Task: estimate the ML-r2SCAN+rVV10 result for SmAgS₂ in P4₃2₁2.
Answer: isotopically pure average lattice thermal conductivity at room temperature (r2SCAN, BTE) 1.09 W m⁻¹ K⁻¹

Q: What does ML-r²SCAN give for Zn₁₆RuSi₁₅O₄₈ in P1 (at 300 K)?
A: The κ_lat without phonon-isotope scattering is 4.7 W m⁻¹ K⁻¹.

Q: What does ML-r²SCAN give for MgCo2V2O8 in Pm?
A: The isotopically pure average lattice thermal conductivity at room temperature (r2SCAN, BTE) is 5.1 W m⁻¹ K⁻¹.

Q: What does ML-r2SCAN+rVV10 give for Bi₂Te₂S in Cmc2₁ (at 300 K)?
A: The κ_lat without phonon-isotope scattering is 1.10 W m⁻¹ K⁻¹.

Task: estimate the ML-r2SCAN+rVV10 result for Sr₂Mg₆ZnBi₄As₂ in P2₁ (at 300 K).
Answer: κ_lat without phonon-isotope scattering 1.27 W m⁻¹ K⁻¹

Q: What does ML-r²SCAN give for GeNi₃O₆ in Cmmm (temperature: 300)?
A: The isotopically pure average lattice thermal conductivity at room temperature (r2SCAN, BTE) is 23.5 W m⁻¹ K⁻¹.

Task: estimate the ML-r2SCAN+rVV10 result for C₆H₅N₂NaO₆ in C2 (temperature: 300).
Answer: isotopically pure average lattice thermal conductivity at room temperature (r2SCAN, BTE) 1.43 W m⁻¹ K⁻¹

Q: What does ML-r²SCAN give for SrTi₃PoO₉ in P2/c (at 300 K)?
A: The κ_lat without phonon-isotope scattering is 2.06 W m⁻¹ K⁻¹.

Task: estimate the ML-r²SCAN result for Ba2AlAuO6 in Fm-3m (at 300 K).
Answer: κ_lat without phonon-isotope scattering 6.8 W m⁻¹ K⁻¹

Q: What does ML-r2SCAN+rVV10 give for Si2B7P7 in R3m (temperature: 300)?
A: The isotopically pure average lattice thermal conductivity at room temperature (r2SCAN, BTE) is 195 W m⁻¹ K⁻¹.

Task: estimate the ML-r2SCAN+U result for CsMo(AsO4)2 in P-1 (at 300 K).
Answer: κ_lat without phonon-isotope scattering 1.29 W m⁻¹ K⁻¹

Task: estimate the ML-r2SCAN+U result for SrCa₃Al₁₆O₂₈ in P2 (at 300 K).
Answer: κ_lat without phonon-isotope scattering 3.7 W m⁻¹ K⁻¹